Machine-learning estimates, not calculations

At the estimated r2SCAN+rVV10 level, tetragonal InGaP2(001) [zincblende (100)]/cubic PbTiO3(100) shows a work of separation of 1.33 J/m².

According to estimated r2SCAN+rVV10, the Pd(111)/YVO4(110) interface (remark: this method failed a lab check: a work of adhesion's change between two substrates) has a work of separation of 0.89 J/m².

According to estimated r2SCAN+rVV10, cubic YSe(100)/orthorhombic Cu2GeTe3(010) has a work of separation of 0.85 J/m².

At the estimated r2SCAN+rVV10 level, Pm-3m YPt3(100) on P-3m1 La2O2Se(01-11) (remark: this method failed a lab check: work of separation) shows a work of separation of 1.46 J/m².

According to estimated r2SCAN+rVV10, hexagonal AuSn(0001)/tetragonal TiAl3(112) has a work of separation of 2.53 J/m².

According to estimated r2SCAN+rVV10, face-centered cubic Al(110)/cubic AgBr(110) (remark: this method failed a lab check: work of separation) has a work of separation of 1.05 J/m².

According to estimated r2SCAN+rVV10, Ni(111) on SrSnO3(001) (orthorhombic perovskite structure) (remark: this method failed a lab check: a work of adhesion's change between two substrates) has a work of separation of 1.95 J/m².

At the estimated r2SCAN+rVV10 level, tetragonal TiAl3(001)/cubic SrO(100) (remark: this method failed a lab check: work of separation) shows a work of separation of 1.5 J/m².

At the estimated r2SCAN+rVV10 level, Fm-3m Na2Se(111) on P-62m SrAs(10-10) shows a work of separation of 0.57 J/m².

According to estimated r2SCAN+rVV10, orthorhombic perovskite GdGaO3(100)/polar orthorhombic ZrO2(100) has a work of separation of 2.13 J/m².

At the estimated r2SCAN+rVV10 level, SiO2(100) [P41212]/rhombohedral AlF3(11-20) shows a work of separation of 2.04 J/m².

According to estimated r2SCAN+rVV10, cubic LuS(100)/cubic YPt3(100) has a work of separation of 3.53 J/m².

According to estimated r2SCAN+rVV10, Pnma Ir3Si4(100) on Pm-3m SrMg(100) has a work of separation of 2.51 J/m².

According to estimated r2SCAN+rVV10, Pnnm PtGe2(110) on P4/nmm SrHBr(001) (remark: this method failed a lab check: work of separation) has a work of separation of 0.27 J/m².

According to estimated r2SCAN+rVV10, monoclinic TaSe3(10-1)/cubic Nb3Ge(111) has a work of separation of 2.37 J/m².

At the estimated r2SCAN+rVV10 level, the Zn(0001)/SrF2(110) interface (remark: this method failed a lab check: a work of adhesion's change between two substrates) shows a work of separation of 0.37 J/m².

According to estimated r2SCAN+rVV10, monoclinic Nb6C5(11-1)/CsCl-type YAg(110) has a work of separation of 3.47 J/m².

At the estimated r2SCAN+rVV10 level, Fd-3m ZnCr2O4(100) on F-43m LiAlSi(100) shows a work of separation of 3.06 J/m².

According to estimated r2SCAN+rVV10, Fm-3m GdSb(100) on Pm-3m HoHg(110) has a work of separation of 1.76 J/m².

According to estimated r2SCAN+rVV10, the Ba(110)/YTaO4(010) interface (remark: this method failed a lab check: a work of adhesion's change between two substrates) has a work of separation of 0.92 J/m².

At the estimated r2SCAN+rVV10 level, Pm-3m SrTiO3(110) on C2/c GdNbO4(110) shows a work of separation of 1.17 J/m².

At the estimated r2SCAN+rVV10 level, hexagonal LaSeF(0001)/hexagonal CaAgAs(10-10) shows a work of separation of 1.8 J/m².

According to estimated r2SCAN+rVV10, orthorhombic HfSi2(010)/trigonal Sb2Te(0001) has a work of separation of 1.43 J/m².

At the estimated r2SCAN+rVV10 level, I4/mcm Cr5B3(112) on Fm-3m Cu(100) shows a work of separation of 3.73 J/m².

At the estimated r2SCAN+rVV10 level, cubic TaN(100)/half-Heusler YPtSb(100) (remark: this method failed a lab check: work of separation) shows a work of separation of 1.34 J/m².

At the estimated r2SCAN+rVV10 level, orthorhombic RuGa2(010)/cubic GeTe(111) shows a work of separation of 1.54 J/m².

According to estimated r2SCAN+rVV10, the Sr(001)/MoSi2(110) interface (remark: this method has passed no lab check, and failed one on pairs that react) has a work of separation of 1.5 J/m².

At the estimated r2SCAN+rVV10 level, D03 LaMg3(100)/layered perovskite Ca3Ti2O7(100) (remark: this method failed a lab check: work of separation) shows a work of separation of 1.53 J/m².

According to estimated r2SCAN+rVV10, cubic PdCu3(100)/chalcopyrite CaGeN2(100) (remark: this method failed a lab check: work of separation) has a work of separation of 2.4 J/m².

According to estimated r2SCAN+rVV10, cubic Rb2TeCl6(100)/cubic KCl(100) has a work of separation of 0.17 J/m².

At the estimated r2SCAN+rVV10 level, Im-3m Ta(100) on Fm-3m Al(110) shows a work of separation of 3.87 J/m².

At the estimated r2SCAN+rVV10 level, cubic FeRh(110)/cubic CsPbBr3(100) (remark: this method failed a lab check: work of separation) shows a work of separation of 1.16 J/m².